Properties predicted by machine learning (not calculations)

* amorphous 37.6SnO2–34.4TiO2–20.4WO3–7.5Al2O3 (mol%): ML-r2SCAN+rVV10 (remark: a learned potential made the glass) density ρ 5.43 g/cm^3
* amorphous Ti66Mg34 oxide: ML-r2SCAN+rVV10 (remark: a learned potential made the glass) density ρ 3.72 g/cm^3
* amorphous Si0.55B0.45O0.762N0.676: ML-r2SCAN+rVV10 (remark: a learned potential made the glass) density ρ 2.32 g/cm^3
* amorphous 62.4SiO2–17.6Sc2O3–20TiO2 (mol%): ML-r2SCAN+rVV10 (remark: a learned potential made the glass) density ρ 2.93 g/cm^3
* amorphous Ti53B22Nb25: ML-r²SCAN (remark: a learned potential made the glass) density ρ 5.68 g/cm^3
* amorphous 71.4SnO2–19In2O3–9.5GeO2 (mol%): ML-r2SCAN+rVV10 (remark: a learned potential made the glass) density ρ 6.54 g/cm^3
* amorphous 75SnO2–16SiO2–9ZnO (mol%): ML-r2SCAN+rVV10 (remark: a learned potential made the glass) density ρ 5.83 g/cm^3
* amorphous Mg0.93Zr0.07O0.961N0.072: ML-r2SCAN+rVV10 (remark: a learned potential made the glass) density ρ 3.14 g/cm^3
* amorphous 68.4SnO2–31.6Nb2O5 (mol%): ML-r2SCAN+rVV10 (remark: a learned potential made the glass) density ρ 5.46 g/cm^3
* amorphous Sb47Ge12Te23S18: ML-r2SCAN+rVV10 (remark: a learned potential made the glass) density ρ 5.40 g/cm^3
* amorphous Ge25S40Se35: ML-r2SCAN+rVV10 (remark: a learned potential made the glass) density ρ 3.28 g/cm^3
* amorphous 75Ga2O3–25Al2O3 (mol%): ML-r2SCAN+rVV10 (remark: a learned potential made the glass) density ρ 4.76 g/cm^3